- CuAl2/Si (100) Schottky junction, with segregated Au: ML-r2SCAN with HSE06 band edges (remark: this method failed a lab check) electron Schottky barrier 0.52 eV
- LaAl14N23 (I41/a): ML-r2SCAN (remark: without LO-TO splitting) highest Γ-point phonon frequency 1282 cm-1
- Zr4Ni9Pt2Rh9 (No. 127): ML-r2SCAN bulk elastic modulus 219 GPa
- cubic MgTe2 (100) deposited on tetragonal ZrO2 (100), fit 2: ML-r2SCAN+rVV10 with HSE06 band edges E_v(MgTe2) - E_v(ZrO2) 3.39 eV
- melt-quenched amorphous (SiO2)0.83(MgO)0.17: ML-r2SCAN (remark: a learned potential made the glass) ε_s 4.66
- ordered CaHf1.5Ti0.5Cd2O7 (No. 36): ML-r2SCAN conduction-band effective mass 0.49 mₑ
- Li2Nb9Al3Fe4Ag6Se32 (No. 99): ML-HSE06 estimated energy gap 0.31 eV
- HfNi2Si2/CdZnTe2 (110) Schottky junction: ML-r2SCAN interface energy E_int 1.20 J/m²